These notes report only estimates from a machine-learned model of what the named methods would give, not calculations or measurements. Some random noise has been added.

The interstitial-to-cluster binding energy that ML-predicted HSE06 assigns to Zn at an interstitial site bound to the Bi3V complex in germanium (remark: all defects neutral) is 2.3 eV.
Here the interfacial segregation energy (energy at the preferred interface site, taking the semiconductor interior as zero) for an interface between TiAl2 and Si(001) containing Ga on the Si sublattice (remark: an idealized interface) is given by ML-predicted r2SCAN as -1.0 eV.
When Pt(111) on corundum-type Al2O3(0001) with 5.1 atoms/nm² of B where the two meet (remark: this method failed a lab check: a work of adhesion's change between two substrates) is treated with ML-predicted r2SCAN+rVV10, the relaxed work of separation is 2.53 J/m².
At the ML-predicted r2SCAN level, the best-site segregation energy for the Co_i defect at the buried interface of Pt-covered Si(111) (remark: an idealized interface) is -2.5 eV.
Method: ML-predicted HSE06; property: pair binding energy (neutral charge states, negative if unbound); structure: the Ni_i defect directly beside the S_i defect in cubic BN; value: about 4.9 eV.
We consider an overlayer of Fe(110) on Ni2Si(210) (Co2Si structure) with Zr at a dose of 3.2e14 cm^-2 at the buried interface (remark: this method has passed no lab check, and failed one on pairs that react), for which the ML-predicted r2SCAN+rVV10 relaxed separation energy per unit area is 3.59 J/m².
For BaGe (relaxed from COD 2311050) on Si(001) with a substitutional Zn atom at the interface (remark: an idealized interface), the segregation energy per atom (most stable interface position minus a position inside the semiconductor) expected from ML-predicted r2SCAN is -1.62 eV.
The ML-predicted r2SCAN+rVV10 value of the interfacial work of separation (both surfaces relaxed, impurity retained by the one that binds it more strongly) for CuZn(110) on rock salt-type ZrN(001) with Cl at 3.2 atoms per nm² between them (remark: this method has passed no lab check, and failed one on pairs that react) is 0.7 J/m².
Applied to a single Ru interstitial attached to the Ga2V complex in Si (remark: all defects neutral), ML-predicted HSE06 gives the binding energy of the added interstitial as about 2.8 eV.
